Surrogate-model predictions

With ML-predicted r2SCAN+rVV10, we obtain for the Rh2P(111) [Fm-3m]/Co2B(101) [I4/mcm] interface an interface separation energy of 3.21 J m⁻².
With ML-predicted r2SCAN+rVV10, we obtain for Cu(111) on top of Sn-terminated 211 MAX-type Ti2SnC(0001) (remark: this method has passed no lab check, and failed one on pairs that react) a work of interfacial separation per unit area of 2.4 J m⁻².
With ML-predicted r2SCAN+rVV10, we obtain for the Tb(0001) [P6_3/mmc]/Hf5Ge3(10-11) [P6_3/mcm] interface an interface separation energy of 3.01 J m⁻².
Calculations on Os(0001) on top of rock salt-type LiF(110) with ML-predicted r2SCAN+rVV10 (remark: this method failed a lab check: a work of adhesion's change between two substrates) yield a work of interfacial separation per unit area of 0.7 J m⁻².
With ML-predicted r2SCAN+rVV10, we obtain for Fm-3m LaBi(100) on P4/mmm NbIr(101) an interface separation energy of 2.23 J m⁻².
Calculations on Fd-3m NdMg2(110) on Fm-3m Pt(100) with ML-predicted r2SCAN+rVV10 yield an interface separation energy of 4.54 J m⁻².
Calculations on the Cu(110) [Fm-3m]/Pt2Si3(10-10) [P6_3/mmc] interface with ML-predicted r2SCAN+rVV10 yield an interface separation energy of 2.85 J m⁻².
Calculations on the Ga2O3(100) [C2/m]/MgBe2N2(10-11) [P-3m1] interface with ML-predicted r2SCAN+rVV10 yield an interface separation energy of 1.59 J m⁻².
With ML-predicted r2SCAN+rVV10, we obtain for V(110) on top of orthorhombic perovskite-type LaScO3(100) (remark: this method failed a lab check: a work of adhesion's change between two substrates) a work of interfacial separation per unit area of 2.49 J m⁻².
With ML-predicted r2SCAN+rVV10, we obtain for the Ir3Si(101) [I4/mcm]/MoO3(100) [Pnma] interface (remark: this method failed a lab check: work of separation) an interface separation energy of 1.12 J m⁻².
With ML-predicted r2SCAN+rVV10, we obtain for the CoSi(110) [P2_13]/LuPO4(100) [I4_1/amd] interface (remark: this method failed a lab check: work of separation) an interface separation energy of 0.71 J m⁻².
With ML-predicted r2SCAN+rVV10, we obtain for I4/mcm Hf2Si(001) on P6/mmm LaZn5(0001) an interface separation energy of 3.43 J m⁻².
With ML-predicted r2SCAN+rVV10, we obtain for the IrGe(011) [Pnma]/NbRuSb(110) [F-43m] interface (remark: this method failed a lab check: work of separation) an interface separation energy of 2.78 J m⁻².
With ML-predicted r2SCAN+rVV10, we obtain for P4/mmm TiAl(001) on Fd-3m LiGa(110) an interface separation energy of 2.82 J m⁻².
With ML-predicted r2SCAN+rVV10, we obtain for the TaTe2(20-1) [C2/m]/PdF4(100) [Fdd2] interface (remark: this method failed a lab check: work of separation) an interface separation energy of 1.09 J m⁻².
With ML-predicted r2SCAN+rVV10, we obtain for the RbF(100) [Fm-3m]/La2TiO5(100) [Pnma] interface an interface separation energy of 0.82 J m⁻².
Calculations on the HfW2(100) [Fd-3m]/NdCd(100) [Pm-3m] interface with ML-predicted r2SCAN+rVV10 yield an interface separation energy of 3.9 J m⁻².
Calculations on Zr(0001) on GeO2(101) (rutile structure) with ML-predicted r2SCAN+rVV10 (remark: this method failed a lab check: a work of adhesion's change between two substrates) yield a work of interfacial separation per unit area of 5.88 J m⁻².
With ML-predicted r2SCAN+rVV10, we obtain for the LaRu2(111) [Fd-3m]/LaNi2(111) [Fd-3m] interface an interface separation energy of 3.28 J m⁻².
Calculations on the Y3Ge4(001) [Cmcm]/Rb2PtS2(011) [Immm] interface with ML-predicted r2SCAN+rVV10 (remark: this method failed a lab check: work of separation) yield an interface separation energy of 0.59 J m⁻².
With ML-predicted r2SCAN+rVV10, we obtain for the Fe3Si(110) [Fm-3m]/NiAl(110) [Pm-3m] interface an interface separation energy of 4.03 J m⁻².
With ML-predicted r2SCAN+rVV10, we obtain for Im-3m Na(110) on Fm-3m NdTe(100) an interface separation energy of 0.49 J m⁻².
Calculations on Fm-3m Pt(111) on Fm-3m RaF2(111) with ML-predicted r2SCAN+rVV10 (remark: this method failed a lab check: work of separation) yield an interface separation energy of 1.75 J m⁻².
Calculations on Ba(110) on top of Si-terminated W5Si3-type W5Si3(110) with ML-predicted r2SCAN+rVV10 (remark: this method has passed no lab check, and failed one on pairs that react) yield a work of interfacial separation per unit area of 1.93 J m⁻².
Calculations on the HfRu(110) [Pm-3m]/Cu3Au(111) [Pm-3m] interface with ML-predicted r2SCAN+rVV10 yield an interface separation energy of 3.78 J m⁻².
Calculations on the Nb3Ge(100) [Pm-3n]/TiSi2(010) [Cmcm] interface with ML-predicted r2SCAN+rVV10 yield an interface separation energy of 4.01 J m⁻².
Calculations on the ZrS(001) [P4/nmm]/Mo3Ge(111) [Pm-3n] interface with ML-predicted r2SCAN+rVV10 yield an interface separation energy of 2.16 J m⁻².
Calculations on the Pd3Te2(110) [Cmcm]/Co(111) [Fm-3m] interface with ML-predicted r2SCAN+rVV10 yield an interface separation energy of 2.51 J m⁻².
With ML-predicted r2SCAN+rVV10, we obtain for the NiCl2(0001) [R-3m]/Sr2NBr(0001) [R-3m] interface an interface separation energy of 0.18 J m⁻².
Calculations on the ZrRu(111) [Pm-3m]/PdCu3(111) [Pm-3m] interface with ML-predicted r2SCAN+rVV10 yield an interface separation energy of 3.76 J m⁻².
Calculations on the HfSiS(001) [P4/nmm]/MgCu2(111) [Fd-3m] interface with ML-predicted r2SCAN+rVV10 yield an interface separation energy of 1.2 J m⁻².
Calculations on the Pd2Si(11-21) [P-62m]/TaB2(0001) [P6/mmm] interface with ML-predicted r2SCAN+rVV10 yield an interface separation energy of 4.02 J m⁻².